Estimates for ideal, clean interfaces

Ga2O3(01-12) (R-3c) on BaAgSb(10-10) (P63/mmc) by ML-r2SCAN+rVV10 → ideal work of separation 0.9 J m-2
Pnma BiCuS2(001) on Pc Ag2ZnSiS4(010) by ML-r2SCAN+rVV10 → ideal work of separation 0.7 J m-2
Te(10-10) (P3121) on AgAlS2(101) (I-42d) by ML-r2SCAN+rVV10 → ideal work of separation 0.4 J m-2
MoO2(10-1) (P21/c) on NbSb2(10-1) (C2/m) by ML-r2SCAN+rVV10 → ideal work of separation 1.1 J m-2
LaZn(110) (Pm-3m) on Nb(100) (Im-3m) by ML-r2SCAN+rVV10 → ideal work of separation 2.8 J m-2
SrSn2As2(0001) (R-3m) on HoTe(100) (Fm-3m) by ML-r2SCAN+rVV10 → ideal work of separation 0.7 J m-2
F-43m ScNiSb(110) on P21/c As2Se3(010) by ML-r2SCAN+rVV10 → ideal work of separation 1.2 J m-2
Ba(110) on Al-terminated Nb2AlC(0001) by ML-r2SCAN+rVV10 (remark: this method has passed no lab check, and failed one on pairs that react) → ideal work of separation 1.8 J m-2
IrAs3(110) (Im-3) on CuInSe2(110) (I-42d) by ML-r2SCAN+rVV10 → ideal work of separation 1.2 J m-2
Im-3m Mo(111) on Fm-3m Al(111) by ML-r2SCAN+rVV10 → ideal work of separation 4 J m-2
Ni2In3(0001) (P-3m1) on ZrNi3(0001) (P63/mmc) by ML-r2SCAN+rVV10 → ideal work of separation 2.8 J m-2
KBr(100) (Fm-3m) on BeO2H2(001) (P212121) by ML-r2SCAN+rVV10 → ideal work of separation 0.4 J m-2
P41212 MgAs4(100) on P21/c La2Si2O7(001) by ML-r2SCAN+rVV10 → ideal work of separation 1.2 J m-2
Ti8C5(01-15) (R-3m) on CuI(110) (F-43m) by ML-r2SCAN+rVV10 (remark: this method failed a lab check: work of separation) → ideal work of separation 1.5 J m-2
HfGe2(010) (Cmcm) on Ti6O(10-10) (P-31c) by ML-r2SCAN+rVV10 → ideal work of separation 3.6 J m-2
Ca3Ti2O7(100) (Cmc21) on LaN(100) (Fm-3m) by ML-r2SCAN+rVV10 → ideal work of separation 1.9 J m-2
V2AlC(0001) (P63/mmc) on HoTl(100) (Pm-3m) by ML-r2SCAN+rVV10 → ideal work of separation 3.5 J m-2
CoPt(001) (P4/mmm) on ThTe(110) (Pm-3m) by ML-r2SCAN+rVV10 → ideal work of separation 3.6 J m-2
Cr3C2(001) (Pnma) on NbAs(103) (I41md) by ML-r2SCAN+rVV10 → ideal work of separation 3.4 J m-2
La10Si8O3(10-10) (P6/mmm) on LaCd(111) (Pm-3m) by ML-r2SCAN+rVV10 → ideal work of separation 1.7 J m-2
Pnnm Bi2O2S(021) on F-43m AlAs(111)A by ML-r2SCAN+rVV10 → ideal work of separation 1.4 J m-2
InSbS3(001) (Pnma) on AlN(10-10) (P63mc) by ML-r2SCAN+rVV10 → ideal work of separation 1 J m-2
R-3m Y2C(10-14) on P4132 Ta3Al2C(100) by ML-r2SCAN+rVV10 → ideal work of separation 3 J m-2
LiPb(01-12) (R-3m) on YPd3(111) (Pm-3m) by ML-r2SCAN+rVV10 → ideal work of separation 1.9 J m-2